Surrogate-model predictions

Within surrogate r2SCAN+rVV10, a B2 YbIn(111)/TiO2(101) (P42/mnm) junction (remark: this method failed a lab check: work of separation) is found to have a W_sep of 1.83 J/m^2.